formula; space group; method; states at Fermi level [per eV per atom]
MnCo10Al9; P1, no. 1; ML-r2SCAN; 0.299
Fe7Co3Al10; P2/m, no. 10; ML-r2SCAN; 0.342
LaTbRu4Si4; P4mm; ML-r2SCAN; 0.427
Ca2GdIrOsPd; Imma, no. 74; ML-r2SCAN; 0.521